Estimates for ideal, clean interfaces

formula & method & remark & work of separation [J/m²] \\
\hline
hexagonal TaSi2(0001) on a hexagonal Ti(0001) substrate & ML-predicted r²SCAN+rVV10 & - & 4.8 \\
cubic RhSi(100) on a trigonal CdAs2O6(10-10) substrate & ML-predicted r²SCAN+rVV10 & this method failed a lab check: work of separation & 2.8 \\